None of the values below was calculated or measured; each is a machine-learned estimate of what the named method would yield. Some random noise has been added.

With ML-predicted r2SCAN+rVV10, the relaxed separation work (lower of the values for leaving the impurity on the film or on the substrate) for Sb(0001) on β-gallia-type Al2O3(100) with 4.1 atoms/nm² of O trapped beneath the film (remark: this method failed a lab check: a work of adhesion's change between two substrates) is 0.6 J/m2.
In this work, the neutral binding energy (referenced to the two isolated neutral defects, positive if pairing is favoured) for Fe occupying one Ge site in the first coordination shell of the Bi-on-Si substitution in SiGe, ordered as zinc blende (the real alloy is random) at the ML-predicted HSE06 level is 1.7 eV.
System: the Y/SiGe(001) interface with substitutional Bi on the Si site (remark: an idealized interface); functional: ML-predicted r2SCAN; segregation energy (minimum dopant energy over interface sites minus its energy within the semiconductor): -1.63 eV.
We consider an overlayer of Ru(0001) on La2SiO5(-101) (X1 oxyorthosilicate structure) with a sheet density of 1.1e15 Mg atoms per cm² at the buried interface (remark: not checked against measurements), for which the ML-predicted r2SCAN relaxed separation energy per unit area is 0.7 J/m2.
What does ML-predicted r2SCAN give for the work of adhesion (energy per area to part the interface into relaxed surfaces, leaving the impurity where the energy is lower) of Mo(110) in contact with ZrC(110) (rock salt structure) across an interface containing N at a coverage of 0.56 ML (remark: not checked against measurements)? 4.05 J/m².
The predicted cumulative binding energy for a vacancy with four Ga on neighbouring lattice sites in germanium (remark: all defects neutral), using ML-predicted HSE06, is 2.4 eV.
Evaluating the segregation energy (energy change on moving the dopant from inside the semiconductor to its most stable interface site) for the S_Si substitutional defect sitting between the ZrCu5 film and the Si(111) surface (remark: an idealized interface) with ML-predicted r2SCAN gives -1.7 eV.
This section concerns the Pd_i defect in the interfacial region of Mo/Ge(001) (remark: an idealized interface), whose interfacial segregation energy in ML-predicted r2SCAN is -1.65 eV.
Estimated binding energy (energy released when two neutral defects form a neutral pair) for a single Br atom replacing F paired with a single Ta interstitial at nearest-neighbour distance in CaF2 (Fm-3m) (ML-predicted HSE06): -0.7 eV.
Q: What is the ML-predicted r2SCAN+rVV10 work of separation for an overlayer of Bi(0001) on NiSi(210) (MnP structure) with a sheet density of 2.1e14 H atoms per cm² at the buried interface (remark: this method has passed no lab check, and failed one on pairs that react)? A: 0.9 J/m2.
For a system consisting of the Pt-on-Ge substitution and a single S interstitial side by side in SiGe (F-43m), the ML-predicted HSE06 defect binding energy (pair and separate parts all uncharged, positive means bound) is 0.44 eV.
